Estimated by a model fitted to DFT

| Compound | Functional | Remark | Work of separation [J/m²] |
|---|---|---|---|
| RuAl(110)/TaN-terminated Ta$_{2}$N(11−21) interface | ML-predicted r2SCAN+rVV10 | this method has passed no lab check, and failed one on pairs that react | 4.36 |
| Pmmn CuTe(001) on I-42d ZnSiAs2(110) | ML-predicted r2SCAN+rVV10 | this method failed a lab check: work of separation | 0.24 |